Machine-learning estimates, not calculations

| Formula | Symmetry | Case | Theory | Remark | Result |
|---|---|---|---|---|---|
| α-Al2O3 | - | Ag occupying one Al site in the first coordination shell of Si substituting for Al | ML-estimated HSE06 | - | pair binding energy at total charge +1 0.41 eV |
| B3 AlAs | - | interstitial H atom with a single Fe interstitial as its nearest neighbour | ML-predicted HSE06 | - | energy released by the reaction Fe_i(0) + H_i(+1) → Fe_i–H_i(+1) 0.83 eV |
| Cu2O | Pn-3m | first-neighbour pair formed by Cl at a site normally held by O and substitutional Zr on the Cu site | surrogate HSE06 | - | fixed-charge binding energy (q = 0) 0.85 eV |
| litharge-type SnO | - | Al_Sn-Hf_Sn complex | ML-predicted HSE06 | - | binding energy evaluated at mid-gap 0.05 eV |
| diamond cubic Si | Fd-3m | nearest-neighbour configuration of a single Ni interstitial and one Na atom in an interstitial position | ML-predicted HSE06 | - | charge-conserving binding energy for Na_i(+1) + Ni_i(0) → Na_i–Ni_i(+1) 0.06 eV |
| wurtzite AlN | P63mc | Ge on Al's site next to interstitial vanadium (V, which isn't a vacancy) | estimated HSE06 | shallow levels aren't counted | trap level Et − Ev (+/0) 3.99 eV |
| cubic CdTe | - | sulfur on the tellurium site next to titanium on the cadmium site | ML-predicted HSE06 | shallow levels aren't counted | distance of the +1/0 level below the conduction band 0.79 eV |
| quartz-type GeO2 | - | B atom at an interstitial site, q = +3 | surrogate HSE06 | - | migration barrier 0.85 eV |